Compound  Space group  Functional  Crystal binding energy relative to isolated atoms [eV per atom]
Sr3Ir  Pnma  ML-DFT-r2SCAN  3.28